formula & symmetry & case & method & remark & result \\
\hline
amorphous Zr0.69Lu0.31Ox & - & - & ML-r2SCAN+rVV10 & a learned potential made the glass & density 6.64 g/cm³ \\
orthorhombic RbMnBa3·2H2O & Pcca & - & ML-r2SCAN+U & without LO-TO splitting & top optical phonon 1217 cm-1 \\
K2SbNbO6 & R3 & N on O's site & ML-r2SCAN with HSE06 band edges & further charges may be stable & transition level above valence band (0/-1) 2.31 eV \\
P-3m1 MgO2H2(0001) on I4/mcm KInTe2(211) & - & - & ML-r2SCAN+rVV10 & this method failed a lab check & work of separation 0.26 J/m² \\